| Crystal | Space group | System | Functional | Remark | Result |
|---|---|---|---|---|---|
| tetragonal Rb2CdH4 | I4/mmm | rubidium interstitial (Rb_i), in the growth limit that most favours this defect | ML-r²SCAN+rVV10 with HSE06 band edges | further charges may be stable | defect formation energy at mid-gap 0.86 eV |
| KMg2Sn3BiP4 | Pbca | Mg migration by the vacancy mechanism, charge: 2, path: the easiest | ML-r²SCAN on a learned potential's paths | - | E_m 0.97 eV |
| hexagonal Ni3ZnGe2 | P6/mmm | - | ML-r²SCAN | - | free-carrier plasma frequency 5.15 eV |
| orthorhombic Na2CaCdAs2 | Pmc21 | sodium-on-calcium antisite defect (NaCa), in the growth limit that most favours this defect | ML-r²SCAN+rVV10 with HSE06 band edges | further charges may be stable | defect formation energy at mid-gap 0.21 eV |